Read every value below as a machine-learned estimate of what the stated method would give, not as a calculation or measurement. Some random noise has been added.

ML-estimated HSE06 neutral binding energy (referenced to the two isolated neutral defects, positive if pairing is favoured) for a single O vacancy adjacent to the Ca-on-Ge substitution in GeO2 (P42/mnm): 4.8 eV.
According to ML-estimated r2SCAN, the segregation energy (best interface site versus semiconductor bulk, negative values favour pile-up) for the Mo_i defect located at the Ge(110)/V3Si boundary (remark: an idealized interface) equals -3.6 eV.
Evaluating the defect-pair binding energy for substitutional Al on the Si site and S occupying one Si site in adjacent positions in the SiGe (F-43m) lattice (remark: all defects neutral) with ML-estimated HSE06 gives 1.56 eV.
Note on the F interstitial paired with the Be-on-Si substitution at nearest-neighbour distance in silicon (remark: all defects neutral): defect-defect binding energy with ML-estimated HSE06 is 1.9 eV.
The ML-estimated HSE06 functional places the total vacancy-dopant binding energy for the dopant-decorated vacancy Bi2Ga2V in germanium (remark: all defects neutral) at about 4.2 eV.
Applied to a defect pair in monolayer MoSe2 with a single Cu atom replacing Mo next to an added Ta atom on top of the layer (remark: all defects neutral), ML-estimated HSE06 gives the defect-defect binding energy as 4.60 eV.
